LiGe2AuS4 (space group Pna21), As on S's site by ML-r2SCAN with HSE06 band edges (remark: further charges may be stable) -> transition level above valence band (0/-1) 1.03 eV